Estimates, from a fitted model

# ML-estimated average volume per atom [Å³]; ML-estimated thermal conductivity [W/(m K)]; ML-estimated Debye temperature [K]; ML-estimated shear modulus [GPa]
Yb6H5TaO8 [#2] = 11.8 2.32 349 51
Co13Sn8P3 = 14.3 6.5 357 71
K6Te0.16Se0.84O6 = 19.3 1.30 274 13.5
KNdP2O7 = 14.3 1.25 382 28.6
BaRuF6 = 14.4 1.43 276 21.7
La0.9Ce0.1CrSb3 [Pbcm] = 25 4.94 224 34.5
Cl18Cs2FeNb6 = 24 1.43 203 14.4
Tb3Sn3O10F [#14] = 12.7 2.19 475 85
Nd2Sn2S7 = 22 1.06 293 32.9
LaTeAsO6 = 14.3 2.54 349 39.7
Ga0.7893Sc0.1973Ta0.9934Cr0.02O4 = 10.9 3.25 496 86
YbSiBiO5 = 13.0 2.78 386 59
Na2RuF6 = 13.4 2.15 322 18.2
La2ZrF10 = 14.5 2.04 333 31.4
HoAs2 = 21 6.6 281 47.3
Ag11As3 = 17.7 20.2 192 24.1
RbSm(MoS4)2 = 26 1.33 195 11.5
InH0.75Na2.25I2O8 [P-1] = 14.5 0.94 270 19.9
ZrCrNb = 17.8 16.7 298 39.3
Na2CaP = 27 6.8 329 16.2
CdSiN2 [#122] = 11.7 13.5 552 92
La0.08Gd0.92Ga2 [P63/mmc] = 22 12.2 293 51
Cs3Bi0.59Sb1.41Cl9 = 33 0.318 150 7.6
LaAl2Pt3 = 18.1 29.3 312 68
Tl(SeTi)3 = 20 1.17 245 31.8
MoCl6 = 26 1.47 170 6.8
Ca0.3Eu0.7O = 16.1 2.64 385 60
KLi2PdF5 = 13.1 1.90 348 20.8
Zn2FeH6 = 7.3 2.20 458 40.2
Dy2ErO2 = 18.3 11.0 297 54
Sr2CaSO6 = 13.3 2.14 460 52
Cu4BaP2S8 = 20 0.86 294 25.8